A machine-learned model estimated all of the following values to approximate the stated functional; they are not calculations or measurements. Some random noise has been added.

Result for Sn on Si's site next to interstitial Zr in zinc-blende SiGe (F-43m, an ordered alloy), ML-estimated HSE06 level, binding energy (positive if they attract) (between neutral defects): 0.4 eV.
The value we adopt for the ML-estimated r²SCAN relaxed separation energy per unit area of an interface holding manganese at a dose of 1.0e15 cm^-2 between RuAl (110) and baddeleyite-structured ZrO2 (111) (remark: not checked against measurements) is 2.2 J/m2.
In ML-estimated HSE06, the attachment energy (one extra neutral interstitial joining a neutral cluster, positive if bound) associated with diamond-cubic Ge (Fd-3m) containing one tungsten atom in an interstitial position attached to the InV complex is 2.6 eV.
What does ML-estimated r²SCAN give for the solute segregation energy (energy with the dopant at its preferred interface site less that with it in the semiconductor) of substitutional nitrogen at the boundary between Si (111) and a film of YIn (remark: an idealized interface)? -1.7 eV.
The ML-estimated r2SCAN+rVV10 prediction for the relaxed work of adhesion of the Bi (0001)/NiSi2 (110) junction incorporating 7.3 fluorine atoms per square nanometre (remark: this method has passed no lab check, and failed one on pairs that react) is 0.58 J/m2.
ML-estimated HSE06 puts the association energy for neutral pair from neutral constituents (isolated defects minus complex) for tantalum at an interstitial site adjacent to a carbon-for-selenium substitution in 2H-tungsten diselenide at 3.3 eV.
When the vacancy-dopant cluster SMg2V in diamond cubic Si (Fd-3m) (remark: all defects neutral) is treated with ML-estimated HSE06, the total cluster binding energy is 6.2 eV.
The table lists the ML-estimated r2SCAN+rVV10 relaxed separation work for an overlayer of Pd (001) on rutile-structured TiO2 (110) with carbon impurities at 3.9e14 cm⁻² at the buried interface (remark: this method failed a lab check: a work of adhesion's change between two substrates) as 1.04 J/m2.
When Cu (001) on rock salt-structured TaN (001) with an amount of manganese equivalent to 1/2 ML where the two meet (remark: this method has passed no lab check, and failed one on pairs that react) is treated with ML-estimated r2SCAN+rVV10, the relaxed work of separation (cost per unit area of detaching the film, with the impurity on the more favourable face) is 4.0 J/m2.
Evaluating the total neutral-cluster binding energy for a cluster of two Si and one C substituted next to a vacancy in Ge with ML-estimated HSE06 gives about 0.2 eV.
Based on ML-estimated HSE06, the association energy for neutral defects (energy cost of separating the pair) for a Li substitutional on Ga adjacent to a F interstitial in beta-gallium oxide (No. 12) is estimated at 1.1 eV.
